Machine-learning estimates for known or invented materials:

Formula; Space group; System; Theory; κ_ph [W m⁻¹ K⁻¹]
C₈H₅KO₄; Pca2₁, No. 29; T/K = 300; ML-DFT-r2SCAN; 1.04
RbBaSnNbO₆; P4/nmm, No. 129; T/K = 300; ML-DFT-r2SCAN; 9.0
MgGa₄P₄Se; R3m, No. 160; T/K = 300; ML-DFT-r2SCAN; 27.4
LaP2Pb3ClO9; Cmce; at 300 K; ML-r2SCAN+rVV10; 0.86
K5TaO5; C2/c; at 300 K; ML-DFT-r2SCAN; 1.34
In₂Mg₂O₅; C2/c, No. 15; T/K = 300; ML-r2SCAN+U; 8.6
GdBiO₃; Pnma, No. 62; T/K = 300; ML-DFT-r2SCAN; 3.8
CsV₅S₈; Cm, No. 8; T/K = 300; ML-DFT-r2SCAN; 4.6
SrHI; P4/nmm; at 300 K; ML-DFT-r2SCAN; 2.48
Ca2CoF6; P21/c; at 300 K; ML-r2SCAN+U; 2.43
Zn2InSbO6; P21/c; at 300 K; ML-r2SCAN+U; 3.21
CuCoTeF₂; Cm, No. 8; T/K = 300; ML-DFT-r2SCAN; 2.02
FeP₃; P1̄, No. 2; T/K = 300; ML-DFT-r2SCAN; 49
Nd3TaNb2O12; P2/c; at 300 K; ML-DFT-r2SCAN; 2.92
Li₃MoO₃F₃; R3, No. 146; T/K = 300; ML-DFT-r2SCAN; 2.89
rubidium fluoride; Fm3̄m, No. 225; T/K = 300; ML-DFT-r2SCAN; 4.3